According to ML-r2SCAN+rVV10, ML ZrSe$_{2}$ contacted by PdBi$_{2}$ has a unrelaxed work of separation of 0.5 J/m².
According to ML-HSE06, ordered ScOI$_{0.5}$Br$_{0.5}$ [C2/m] has an electronic permittivity of 4.0.
According to ML-r2SCAN+rVV10, a (100)-oriented MgZn$_{2}$Be$_{2}$Te$_{5}$ surface [Pna2$_{1}$] has an ionization energy of 5.6 eV.
According to ML-r2SCAN, CdZr2As3 [P63/mmc] has a formation energy of -0.8 eV/atom.
According to ML-r2SCAN+U, Mg$_{3}$ZrAl$_{12}$Zn$_{3}$O$_{26}$ [R$\bar{3}$m] has a formation energy of -3.1 eV/atom.
According to ML-r2SCAN, K$_{7}$O$_{2}$Cl$_{3}$ [I4/mmm] (remark: without LO-TO splitting) has a highest zone-center phonon frequency of 340 cm-1.
According to ML-r2SCAN with HSE06 band edges, GaP(110) covered by VPt$_{3}$ (remark: this method failed a lab check) has an electron barrier of 1.3 eV.
According to ML-r2SCAN, MgZrS$_{3}$ [Pnma] (300 K) has an isotopically pure lattice thermal conductivity of 3.0 W/(m K).
At the ML-HSE06 level, a native O interstitial in Mg$_{2}$ZrO$_{4}$ [Pnma] (remark: further charges may be stable) shows a transition level above valence band (0/-1) of 2.6 eV.
At the ML-r2SCAN+rVV10 with HSE06 band edges level, KMgF$_{3}$(110) on a Ge(110) substrate shows a valence offset (film less substrate) of -6.9 eV.
According to ML-HSE06, CaTm$_{2}$S$_{4}$ [Pnma] has an electronic permittivity of 5.4.
At the ML-r2SCAN+U and HSE06 level, BaV4O10 [P4/nbm] shows an electronic permittivity of 3.9.
At the ML-r2SCAN level, an AlW/amorphous ZrO$_{2}$ stack, interfacial oxygen 2 nm⁻² (remark: a learned potential made the glass) shows a unrelaxed work of separation of 3.1 J/m².
At the ML-r2SCAN+rVV10 level, a bilayer of YAgP$_{2}$Se$_{6}$ (remark: this method failed a lab check) shows a work of separation of 0.25 J/m².
At the ML-r2SCAN+rVV10 level, Pt(111) in contact with WSi$_{2}$(001) (remark: this method failed a lab check) shows a work of separation of 4.8 J/m².
According to ML-r2SCAN, a (001)-oriented CsSc$_{3}$Ir$_{2}$Sn surface [I4/mmm] has a work function of 1.5 eV.